Surrogate-model predictions

At the estimated r2SCAN level, interstitial chromium (Cr_{i}) diffusion in ordered zinc-blende SiGe in F-43m (singly negative) shows a migration barrier of 0.71 eV.

At the estimated HSE06 level, a vacancy of Al next to interstitial Cr in wurtzite AlN in P63mc (remark: shallow levels aren't counted) shows a (+/0) charge transition level above the VBM of 1.62 eV.

According to estimated HSE06, the molybdenum-carbon pair (MoZr–CO) in monoclinic ZrO2 in P21/c (remark: shallow levels aren't counted) has a (0/-) charge transition level below the CBM of 1.65 eV.

According to ML-HSE06, Nb on Ga's site next to a vacancy of As in zinc-blende GaAs in F-43m has a binding energy ((Nb_{Ga}-V_{As})^{+} formed from Nb_{Ga}^{0} + V_{As}^{+}, > 0 is attractive) of 1 eV.